{"compound": "monolayer MoS2 on IrO2(110)", "method": "ML-r2SCAN+rVV10 with HSE06 band edges", "remark": "this method failed a lab check", "E_c − E_F at the interface [eV]": 1.25}
{"compound": "Ca₃As₂P₄Pt₃O₂₄", "space_group": "P2₁3", "method": "ML-r2SCAN", "static dielectric constant ε_0": 9.6}
{"compound": "Pm-3n V3Sb(111) on Fm-3m TiN(100), fit 2", "method": "ML-r2SCAN+rVV10", "remark": "this method failed a lab check", "work of interfacial separation [J/m2]": 3.00}
{"compound": "copper cadmium germanium selenide", "space_group": "I4̄2m", "system": "Cu monovacancy (V_Cu), growth conditions giving the lowest defect formation energy", "method": "ML-r2SCAN with HSE06 band edges", "remark": "further charges may be stable", "defect formation energy E^f for a mid-gap Fermi level [eV]": 0.24}
{"compound": "Ti₃Ga on SiO₂", "method": "ML-r2SCAN", "remark": "a learned potential made the glass; this method failed a lab check", "effective metal work function [eV]": 3.96}
{"compound": "LaMg10Zn2", "space_group": "Fmmm", "method": "ML-r2SCAN", "K_0 [GPa]": 45.5}
{"compound": "Ta₀.₇La₀.₃O₂.₂/GaN interface", "method": "ML-r2SCAN with hybrid band edges", "remark": "a learned potential made the glass; this method failed a lab check", "band offset CBM(insulator) − CBM(semiconductor) [eV]": 1.59}
{"compound": "Pmc2₁ AlGaN₂ (100) [wurtzite (11-20)]/P4̄3m Cu₃VSe₄ (110) interface", "method": "ML-r2SCAN+rVV10", "remark": "this method failed a lab check", "work of interfacial separation [J/m2]": 0.93}
{"compound": "AlSmGe", "space_group": "I4₁md", "system": "(110) surface plane", "method": "ML-r2SCAN", "surface formation energy [J/m2]": 1.06}
{"compound": "BiB₃S₆", "space_group": "P1", "system": "vanadium incorporated on the B sublattice, growth conditions giving the lowest defect formation energy", "method": "ML-r2SCAN with HSE06 band edges", "remark": "further charges may be stable", "defect formation energy E^f for a mid-gap Fermi level [eV]": 1.16}
{"compound": "Mo₆Ga₉Cr₄Nb₈C₉", "space_group": "P6̄", "method": "ML-r2SCAN", "formation energy [eV per atom]": -0.36}
{"compound": "largely disordered Mo₃Ca on ZrO₂, interfacial oxygen 7 nm⁻²", "method": "ML-r2SCAN", "remark": "a learned potential made the glass", "unrelaxed work of adhesion [J/m2]": 3.48}